Machine-learning estimates, not calculations

Formula & Functional & Ideal work of separation [J m-2] \\
\hline
CaZn$_2$P$_2$(10$\bar{1}$1)/KMgF$_3$(100) interface & surrogate r²SCAN+rVV10 & 0.67 \\